monoclinic BaBiSe3 (#12), antisite Bi on the Se sublattice / ML-r2SCAN+rVV10 with HSE06 band edges (remark: further charges may be stable) / transition level above valence band (+1/0): 0.58 eV
Sr2SiS4 (P21/c), La on Sr's site / ML-HSE06 hybrid DFT (remark: further charges may be stable) / transition level above valence band (+1/0): 3.31 eV
orthorhombic SrNiC2 (#38), La incorporated on the Sr sublattice / ML-r2SCAN with HSE06 band edges (remark: further charges may be stable) / transition level above valence band (+1/0): 0.82 eV
Zn3In2Se6 (R3), Se on Zn's site / ML-DD-RSH-CAM (remark: further charges may be stable) / transition level above valence band (+1/0): 0.67 eV
ekanite (Ca2ThSi8O20), Nb incorporated on the Th sublattice / ML-r2SCAN with HSE06 band edges (remark: further charges may be stable) / transition level above valence band (+1/0): 3.03 eV
orthorhombic LiTbO2 (#62), Mg incorporated on the Li sublattice / ML-HSE06 hybrid DFT (remark: further charges may be stable; 4f levels left out) / transition level above valence band (+1/0): 5.53 eV
orthorhombic SiSeS (#65), P incorporated on the Si sublattice / ML-HSE06 hybrid DFT (remark: further charges may be stable) / transition level above valence band (+1/0): 1.66 eV
tetragonal Li8N2Se (#109), Zn incorporated on the Li sublattice / ML-HSE06 hybrid DFT (remark: further charges may be stable) / transition level above valence band (+1/0): 2.71 eV
triclinic BaZn2Si3O9 (#2), Eu incorporated on the Zn sublattice / ML-HSE06 hybrid DFT (remark: further charges may be stable) / transition level above valence band (+1/0): 3.29 eV
Sr3Ga3NbGe2O14 (C2/m), Eu on Sr's site / ML-HSE06 hybrid DFT (remark: further charges may be stable) / transition level above valence band (+1/0): 2.73 eV
monoclinic Ba(N3)2 (barium azide) (#11), Si incorporated on the N sublattice / ML-HSE06 hybrid DFT (remark: further charges may be stable) / transition level above valence band (+1/0): 1.98 eV
hexagonal BN (boron nitride) (#194), S incorporated on the N sublattice / ML-PBE0 (remark: further charges may be stable) / transition level above valence band (+1/0): 4.55 eV